Machine-learning estimates for real and hypothetical materials (not simulated directly):

FeGe2Pt (space group Pmc21) was studied in ML-r²SCAN, where its highest plasma frequency equals 2.91 eV.